Estimates for ideal, clean interfaces

Compound; Functional; Remark; Result
Pm-3m HfRu (100)/P6/mmm HfB2 (10-11) interface; ML-estimated r²SCAN+rVV10; -; work of separation (WoS) 4.55 J/m2
Ni (111) on HfSi (210) (FeB structure); ML-estimated r²SCAN+rVV10; this method has passed no lab check, and failed one on pairs that react; interfacial cleavage energy 3.97 J/m2
Pm-3m NdHg (110)/P-6m2 NbN (10-11) interface; ML-estimated r²SCAN+rVV10; -; work of separation (WoS) 2.72 J/m2
Fm-3m Co2FeAl (100)/R-3m Ba2NF (10-14) interface; ML-estimated r²SCAN+rVV10; this method failed a lab check: work of separation; work of separation (WoS) 2.24 J/m2